Values estimated by a neural network for real and hypothetical materials (not calculations):

compound & symmetry & functional & remark & result \\
\hline
Ag21 B1 Cu3 O32 Ru7 & R3 & ML-r2SCAN meta-GGA & - & N(E$_{F}$) 0.16 per eV per atom \\
Ba3 In1 Pt12 & P4/mmm & ML-r2SCAN meta-GGA & - & imaginary part of the interband dielectric function at 1 eV 32 \\
Cu1 Si1 Sr3 & C2/m & ML-r2SCAN meta-GGA & - & (ρλ)_max (worst transport axis) 82 ×10⁻¹⁶ Ω m² \\
Mg4SnCo & C2/m & ML-r2SCAN meta-GGA & - & spectral reflectance R(λ) at 650 nm 60 % \\
Ba3 Ga1 Y4 & P4/mmm & ML-r2SCAN meta-GGA & - & plasmonic quality factor −ε$_{1}$/ε$_{2}$ at 633 nm 0.1 \\
Sc2AlPtC & P4/mmm & ML-r2SCAN meta-GGA & - & bandwidth of hyperbolic dispersion 0.00 eV \\
Ge9 Ir6 La2 Sr1 & Cmcm & ML-r2SCAN meta-GGA & - & real part of the dielectric function at 633 nm 9 \\
Ir(001) bonded to ReB$_{2}$(11$\bar{2}$0) & - & ML-r2SCAN+rVV10 & this method failed a lab check & work of adhesion (lesser of the work of separation and twice the metal surface energy) 6 J/m² \\